crystal, symmetry, case, functional, remark, result
CsSbTe2, No. 166, -, ML-r²SCAN+rVV10, without LO-TO splitting, top zone-centre optical mode 145 cm⁻¹
Ho6Al7Sb2Rh8, No. 131, (101) surface, ML-r²SCAN+rVV10, -, surface energy σ 1.7 J/m^2